Surrogate-model predictions

alpha-Al2O3 (R-3c), Mg on Al's site next to P on Al's site | ML-estimated HSE06 hybrid DFT | binding energy of the complex for Fermi level in the middle of the gap (energy cost of separating the pair) 1.09 eV